an ML model of a dielectric-dependent hybrid + spin-orbit coupling predicts that the junction between β-Ga0.75Al1.25O3 and β-Ga1.5Al0.5O3, (010) orientation, at the in-plane lattice constant of β-Al0.25Ga1.75O3 (remark: this method failed a lab check) has a band offset VBM(first layer) − VBM(second layer) of -0.14 eV.

ML-r2SCAN+rVV10 with HSE06 band edges predicts that the TiTe2/single-layer h-BN junction (remark: this method failed a lab check) has a Schottky barrier to the conduction band of 3.83 eV.

ML-r2SCAN with HSE06 band edges gives the Mo2N/Si(111) metal-semiconductor junction (remark: this method failed a lab check) a Schottky barrier to the conduction band of 0.53 eV.

ML-r2SCAN meta-GGA gives LaOBr (P4/nmm) a lattice contribution to the thermal conductivity at 300 K (directional average, single isotope per element, r2SCAN + BTE) of 5.2 W/m·K.

ML-r2SCAN+rVV10 with HSE06 band edges gives cubic NaF(100) grown on cubic InP(110) a band offset VBM(film) − VBM(substrate) of -4.52 eV.

ML-r2SCAN meta-GGA predicts that AlCr2Ge3 (Amm2, no. 38) has a plasma energy of 2.26 eV.

ML-r2SCAN meta-GGA predicts that the C–O antisite pair in Al4CO4 (aluminium tetraoxycarbide) (Cmc21, no. 36) (charge: 0) has an energy cost of swapping two nearby atoms of 3.84 eV.

ML-r2SCAN on a learned potential's paths predicts that migration of the oxygen vacancy in Ir3O8Sn (Immm, no. 71) (path: the easiest) has a migration barrier of 2.72 eV.

ML-r2SCAN+U predicts that FeO7ScSi2 (P-1, no. 2) has an electron band mass of 43 m₀.

ML-r2SCAN meta-GGA predicts that the CsF4La (001) surface (Pmma, no. 51) has a surface energy per unit area of 0.24 J m⁻².

ML-r2SCAN+rVV10 gives non-crystalline Ti0.77Pb0.23Ox (remark: a learned potential made the glass) a density of 5.25 g/cc.

ML-r2SCAN+U gives Cu2O5Rb3 (Cmcm, no. 63) a ΔHf of -1.07 eV atom⁻¹.